Learned estimates of DFT results.

amorphous Si$_{0.37}$Sc$_{0.27}$Mg$_{0.2}$Y$_{0.16}$O$_{1.17}$N$_{0.28}$ was studied in ML-r2SCAN (remark: a learned potential made the glass), where its energy of formation per atom equals -2.9 eV atom⁻¹.

Within ML-r2SCAN+U, Fe16 Na12 O32 Si1 (space group P$\bar{4}$3m) is found to have an estimated band gap E$_{g}$ of 2.4 eV.

Ir4 Sc3 Sn1 (space group I4/mmm) was studied in ML-r2SCAN, where its bare plasma frequency ω$_{pl}$ equals 4.4 eV.

Within ML-r2SCAN+rVV10 with HSE06 band edges, fcc Cu(111)/orthorhombic PbZrO$_{3}$(100) (remark: this method failed a lab check) is found to have a Φ$_{Bn}$ of 2.0 eV.

Within ML-r2SCAN+rVV10 with HSE06 band edges, tetragonal CrO$_{2}$(110)/trigonal Te(10$\bar{1}$0) (remark: this method failed a lab check) is found to have a Φ$_{Bn}$ of 0.6 eV.

Within ML-r2SCAN, Bi2 Cu2 Hf1 O4 S2 (space group I4/mmm) is found to have an estimated band gap E$_{g}$ of 0.7 eV.

Within ML-r2SCAN+rVV10 with HSE06 band edges, rhombohedral GeTe(11$\bar{2}$0) covered by orthorhombic SrSnO$_{3}$(010) is found to have a valence-band offset (film minus the substrate) of -3.2 eV.

Within ML-RPBE, the (31-2) surface of Zr3Pt8 (space group C2/m) is found to have an E$_{ads}$(O) from RPBE of -0.2 eV.

Within ML-r2SCAN+rVV10, Au(001) on YVO4(110) (zircon structure) (remark: this method failed a lab check) is found to have a W$_{sep}$ of 0.5 J/m².

Within ML-r2SCAN and HSE06, Eu1 O4 V1 (space group I4$_{1}$/amd) is found to have an electronic dielectric constant of 4.0.

As1 N1 Ti3 (space group Cmcm) was studied in ML-PBEsol, where its room-temperature resistivity equals 43 micro-ohm cm.

Within ML-r2SCAN+rVV10 with HSE06 band edges, Cr(110) on Pb-ended PbTiO3(100) (tetragonal perovskite structure) is found to have a Φ$_{Bn}$ of 0.6 eV.

Within an ML model of a learned potential, amorphous Li$_{22}$Al$_{8}$Se$_{70}$ (at.%) is found to have a mass density (ρ) of 4.0 g/cc.

Within ML-r2SCAN+rVV10 with HSE06 band edges, CoAl(110) deposited on Sr-terminated SrHfO$_{3}$(101) (orthorhombic perovskite type) is found to have a Φ$_{Bn}$ of 2.3 eV.

the interface of InP with AlAs, (001) orientation, at the in-plane lattice constant of GaAs was studied in ML-HSE06+SOC (remark: this method failed a lab check), where its conduction-band offset (second layer minus the first layer) equals 0.3 eV.

Within ML-r2SCAN, Al1 Cu1 Ir2 Li2 Mg2 (space group P2/m) is found to have a room-temperature resistivity of 10 micro-ohm cm.

amorphous Si$_{0.65}$Al$_{0.35}$O$_{1.28}$N$_{0.36}$ was studied in an ML model of a learned potential, where its mass density (ρ) equals 2.6 g/cc.

Within ML-HSE06+SOC, Zn0.3125Mg0.6875S0.625Se0.375/In0.25Al0.75As on GaAs(110) (remark: this method failed a lab check) is found to have a valence-band offset (first layer minus the second layer) of -1.8 eV.

In2 Zn11 (space group Pm$\bar{3}$) was studied in ML-r2SCAN, where its bare plasma frequency ω$_{pl}$ equals 5.0 eV.

Within ML-r2SCAN, In4 S8 Si1 (space group P4$_{2}$/mcm) is found to have a static dielectric constant of 12.

amorphous SiO$_{2}$–La$_{2}$O$_{3}$–SrO (73.7 mol% SiO$_{2}$, 11.7 mol% La$_{2}$O$_{3}$, 14.5 mol% SrO) was studied in an ML model of a learned potential, where its mass density (ρ) equals 3.5 g/cc.

Within ML-r2SCAN with HSE06 band edges, F$_{O}$ in Ca5 O4 Se1 (space group C2/m) (remark: further charges may be stable) is found to have an ε(0/+1) − E$_{v}$ of 3.9 eV.

chromium in copper at 900 K was studied in ML-r2SCAN, where its Gibbs free energy of grain boundary segregation equals -0.3 eV.

Within an ML model of a learned potential, amorphous Ga79Sc21 oxide is found to have a mass density (ρ) of 4.2 g/cc.